Surrogate-model predictions

According to ML-estimated r²SCAN+rVV10, bct In(001)/orthorhombic perovskite CaMnO3(010) (remark: this method failed a lab check: work of separation) has a work of separation of 1.6 J/m².

At the ML-estimated r²SCAN+rVV10 level, cubic MgAg(100)/cubic Ca3SnO(110) (remark: this method failed a lab check: work of separation) shows a work of separation of 1.4 J/m².

At the ML-estimated r²SCAN+rVV10 level, P4/mbm V3B2(201) on Fm-3m CaO(100) (remark: this method failed a lab check: work of separation) shows a work of separation of 1.2 J/m².

At the ML-estimated r²SCAN+rVV10 level, TiAl3-type NbGa3(112)/rhombohedral LiPb(11-20) shows a work of separation of 1.5 J/m².